Crystal, Functional, Remark, Work of adhesion W_ad (at most 2γ_metal) [J/m2]
Bi (0001) coating on In2O3 (11−20) (corundum structure), ML-r²SCAN+rVV10, this method failed a lab check, 0.56
TiN (001) coating on SrO-terminated SrTiO3 (001) (cubic perovskite structure), ML-r²SCAN+rVV10, this method failed a lab check, 0.86